Machine-learning estimates, not calculations

1. α-quartz germanium dioxide, W_Ge-B_Ge associate: ML-predicted HSE06 E_bind (positive if bound) for B_Ge¹⁻ + W_Ge¹⁺ → (B_Ge-W_Ge)⁰ 1.08 eV
2. ceria (CeO₂) (Fm-3m, #225), defect pair of a vanadium interstitial defect and a Mn interstitial defect: ML-HSE06 (remark: shallow levels aren't counted) ε(7+/6+) − Ev 0.99 eV
3. scandium oxide (Sc₂O₃) (Ia-3, #206), migration of the Cl_O–V_O pair, bixbyite, 1+ charge state: ML-predicted r2SCAN migration barrier 2.8 eV
4. hafnium oxide (HfO₂) (P2₁/c, #14), interstitial Pd diffusion, monoclinic, neutral charge state: surrogate r2SCAN migration barrier 2.34 eV
5. alpha-gallium nitride, Y_Ga-Cu_Ga associate: ML-predicted HSE06 E_bind (positive if bound) for Cu_Ga¹⁻ + Y_Ga⁰ → (Cu_Ga-Y_Ga)¹⁻ 0.16 eV
6. 2H-tungsten diselenide, V_Se-B_W associate: surrogate HSE06 E_bind (positive if bound) for EF at the VBM 1.14 eV
7. wurtzite zinc oxide (P6₃mc, #186), Mg_Zn-Cl_O associate: surrogate HSE06 E_bind (positive if bound) for EF at the CBM -0.11 eV
8. monoclinic zirconia (P2₁/c, #14), defect pair of a vanadium interstitial defect and a Cl-for-O substitution: surrogate HSE06 (remark: shallow levels aren't counted) Ec − ε(0/1−) 0.41 eV
9. sphalerite-type cadmium telluride, Liᵢ-Fᵢ associate: ML-estimated HSE06 E_bind (positive if bound) for EF at the VBM 0.09 eV
10. zirconium silicate (ZrSiO₄) (I4₁/amd, #141), Li_Si-Ga_Si associate: estimated HSE06 (remark: shallow levels aren't counted) ε(1+/0) − Ev 0.82 eV
11. 2H-molybdenum disulfide, In_Mo-Ga_Mo associate: ML-predicted HSE06 E_bind (positive if bound) for EF at midgap -0.36 eV
12. silicon carbide (SiC) (F-43m, #216), migration of the Fe_Si–V_Si pair, 3C, 2- charge state: ML-estimated HSE06 migration barrier 4.05 eV